RbUO3Cl (P21/m) was studied in ML-DFT-HSE06, where its estimated direct band gap with SOC equals 3.34 eV.

Fe5Co4Al9 intermetallic (C2/m) was studied in ML-DFT-r2SCAN, where its density of states at the Fermi energy equals 0.317 per eV per atom.